Rough figures, taken from calculations and perturbed at random

## alpha-Al2O3, Cu(i)–N(O)
approximate DFT-HSE06 results
transition level ε(2+/+) measured from the VBM: 1.52 eV

## cubic Y2O3 [Ia-3], Si on Y's site next to Si on Y's site
approximate DFT-HSE06 results
Eb (positive if bound) for (Si(Y)–Si(Y))^{3+} formed from Si(Y)^{+} + Si(Y)^{2+}: 0.6 eV

## sinoite (Si2N2O), v(O)–B(Si)
approximate DFT-HSE06 results
remark: the host may rearrange around B_Si–v_O(-3); B_Si–v_O(-3) may not be converged; at or just beyond a band edge in HSE06
transition level ε(−/3−) measured from the VBM: 7.14 eV

## wurtzite ZnO [P63mc, No. 186], v(Zn)–F(O)
approximate DFT-HSE06 results
Eb (positive if bound) for (F(O)–v(Zn))^{-} formed from F(O)^{+} + v(Zn)^{2-}: 1.87 eV

## monoclinic HfO2 [P21/c, No. 14], O(i)–H(i)
approximate DFT-HSE06 results
transition level ε(2+/+) measured from the VBM: 0.59 eV

## HfSiO4 [I41/amd], F on O's site next to a vacancy of Si
approximate DFT-HSE06 results
remark: the host may rearrange around F_O–v_Si(0); F_O–v_Si can rearrange into a lower defect; v_Si(0) can rearrange into a lower defect; v_Si can rearrange into a lower defect
Eb (positive if bound) for neutral pair from neutral constituents: 6.9 eV

## 4H-SiC [P63mc, No. 186], Si(C)–Mg(Si)
approximate DFT-HSE06 results
transition level ε(3+/0) measured from the VBM: 1.16 eV

## cubic diamond (C), Ge(C)–Be(C)
approximate DFT-HSE06 results
Eb (positive if bound) for (Be(C)–Ge(C))^{-} formed from Be(C)^{-} + Ge(C)^{0}: 0.84 eV

## InGaZnO4 [P2/m], Li on Zn's site next to a vacancy of Ga, an ordered alloy
approximate DFT-HSE06 results
remark: the host may rearrange around Li_Zn–v_Ga(+2); Li_Zn–v_Ga can rearrange into a lower defect; the host may rearrange around v_Ga(0); v_Ga can rearrange into a lower defect
Eb (positive if bound) for (Li(Zn)–v(Ga))^{2+} formed from Li(Zn)^{+} + v(Ga)^{0} + h⁺: 2.71 eV

## rutile SnO2 [P42/mnm], Ga on Sn's site next to a vacancy of O
approximate DFT-HSE06 results
transition level ε(2+/+) measured down from the CBM: 3.08 eV

## alpha-quartz SiO2 [P3221], Ga on Si's site
approximate DFT-HSE06 results
transition level ε(0/−) measured from the VBM: 1.91 eV

## β-Si3N4, zirconium hopping between interstitial positions, 2+ charge state, unpaired electrons: 2
approximate DFT-HSE06 results
migration barrier Em in the [0 0 1] direction: 1 eV

## beta-Ga2O3, v(Ga)–Zr(Ga)
approximate DFT-HSE06 results
remark: Zr_Ga–v_Ga(+2) can rearrange into a lower defect; the host may rearrange around Zr_Ga–v_Ga(+2); Zr_Ga–v_Ga can rearrange into a lower defect; v_Ga(+1) can rearrange into a lower defect; the host may rearrange around v_Ga(+1); v_Ga can rearrange into a lower defect
Eb (positive if bound) for (Zr(Ga)–v(Ga))^{2+} formed from Zr(Ga)^{+} + v(Ga)^{+}: -0.3 eV

## 2H-WS2 [P63/mmc, No. 194], v(S)–N(S)
approximate DFT-HSE06 results
transition level ε(+/0) measured from the VBM: 0.95 eV

## cubic CdTe, v(Cd)–F(Te)
approximate DFT-HSE06 results
Eb (positive if bound) for (F(Te)–v(Cd))^{-} formed from F(Te)^{+} + v(Cd)^{2-}: 0.91 eV

## diamond-cubic Ge [Fd-3m], Ga on Ge's site next to a vacancy of Ge
approximate DFT-HSE06 results
Eb (positive if bound) for (Ga(Ge)–v(Ge))^{2-} formed from Ga(Ge)^{-} + v(Ge)^{-}: 0.84 eV